Q: What does ML-r2SCAN give for Sr2Ag2Sn5H10Pt3 (space group Imm2)?
A: The rms Fermi velocity is 6.40 ×10⁵ m/s.

Q: What does ML-r2SCAN give for NiPd6Au (space group P4/mmm)?
A: The rms Fermi velocity is 4.00 ×10⁵ m/s.

Task: estimate the ML-r2SCAN result for Mg3Pt2Sn (space group I-4).
Answer: rms Fermi velocity 5.63 ×10⁵ m/s

Q: What does ML-r2SCAN+rVV10 give for Ni2Ag5BiSe3S3 (space group P3m1)?
A: The rms Fermi velocity is 2.56 ×10⁵ m/s.

Task: estimate the ML-r2SCAN+rVV10 result for Ba2YGa3Ir2 (space group P2/m).
Answer: rms Fermi velocity 3.84 ×10⁵ m/s

Task: estimate the ML-r2SCAN result for Y2InSi12IrRh3 (space group P3m1).
Answer: rms Fermi velocity 4.77 ×10⁵ m/s

Task: estimate the ML-r2SCAN result for MgPt2RhO6 (space group Cmmm).
Answer: rms Fermi velocity 2.84 ×10⁵ m/s

Q: What does ML-r2SCAN give for Ca15Hf3Sc3Ga18Pd (space group Cm)?
A: The rms Fermi velocity is 2.79 ×10⁵ m/s.

Task: estimate the ML-r2SCAN result for Hf4Ru2PdAl (space group R-3m).
Answer: rms Fermi velocity 3.82 ×10⁵ m/s

Q: What does ML-r2SCAN give for La2RuIr3As4 (space group P-4m2)?
A: The rms Fermi velocity is 4.36 ×10⁵ m/s.

Task: estimate the ML-r2SCAN result for Pd4CuAs2 (space group P-3m1).
Answer: rms Fermi velocity 5.97 ×10⁵ m/s

Q: What does ML-r2SCAN give for VNiSb (space group P-62m)?
A: The rms Fermi velocity is 1.91 ×10⁵ m/s.

Task: estimate the ML-r2SCAN result for La2Mg16Pd (space group P6/m).
Answer: rms Fermi velocity 3.71 ×10⁵ m/s

Q: What does ML-r2SCAN give for Hf16Zr6Ge3P9N8 (space group Pm-3m)?
A: The rms Fermi velocity is 4.86 ×10⁵ m/s.

Q: What does ML-r2SCAN give for MgVS3 (space group Pnma)?
A: The rms Fermi velocity is 1.82 ×10⁵ m/s.

Q: What does ML-r2SCAN give for Ti2ZnSb3 (space group P-4m2)?
A: The rms Fermi velocity is 3.60 ×10⁵ m/s.

Task: estimate the ML-r2SCAN result for La2PdRh4Sn3 (space group R3).
Answer: rms Fermi velocity 3.44 ×10⁵ m/s

Q: What does ML-r2SCAN give for Ti4InAlC2 (space group P-6m2)?
A: The rms Fermi velocity is 4.91 ×10⁵ m/s.

Task: estimate the ML-r2SCAN result for Y4Am2Sc2MnSe10 (space group P2/m).
Answer: rms Fermi velocity 2.35 ×10⁵ m/s

Q: What does ML-r2SCAN give for Mg3InS4 (space group I-42m)?
A: The rms Fermi velocity is 3.57 ×10⁵ m/s.

Q: What does ML-r2SCAN give for Zr4InC2Se (space group P-6m2)?
A: The rms Fermi velocity is 5.39 ×10⁵ m/s.

Task: estimate the ML-r2SCAN result for SrCa2Ni (space group Pnma).
Answer: rms Fermi velocity 2.94 ×10⁵ m/s

Task: estimate the ML-r2SCAN result for Sn5Sr4 (space group P63/mcm).
Answer: rms Fermi velocity 3.90 ×10⁵ m/s

Q: What does ML-r2SCAN give for NbAg2Si6 (space group C222)?
A: The rms Fermi velocity is 4.24 ×10⁵ m/s.